Surrogate-model predictions for possibly hypothetical materials (not calculations):

With ML-DFT (r2SCAN), we obtain for a (102)-oriented surface of Ge3SnO8 in P-1 (from the bulk band edges) a VBM depth below vacuum of 8.29 eV. Calculations on a (210)-oriented surface of Cs3VO4 in Pnma (from the bulk band edges) with ML-r2SCAN+rVV10 yield a VBM depth below vacuum of 4.51 eV. Calculations on a (111)-oriented surface of Rb2As3 in Fmmm (from the bulk band edges) with ML-hybrid DFT (HSE06) yield a VBM depth below vacuum of 2.90 eV. Calculations on a (111)-oriented surface of In3AsTe3 in P-4n2 (from the bulk band edges) with ML-hybrid DFT (HSE06) yield a VBM depth below vacuum of 5.40 eV. With ML-DFT (r2SCAN), we obtain for the (10-17) surface of BaB2S4 in R-3c (from the bulk band edges) a VBM depth below vacuum of 6.46 eV. Calculations on a (11-20)-oriented surface of Ba24MnZr5O36 in P-3 (from the bulk band edges) with ML-hybrid DFT (HSE06) yield a VBM depth below vacuum of 4.09 eV. Calculations on a (001)-oriented surface of FeMoO4 in P2/c (from the bulk band edges) with ML-r2SCAN+U yield a VBM depth below vacuum of 6.15 eV. With ML-hybrid DFT (HSE06), we obtain for a (10-14)-oriented surface of InBO3 in R-3c (from the bulk band edges) a VBM depth below vacuum of 8.53 eV.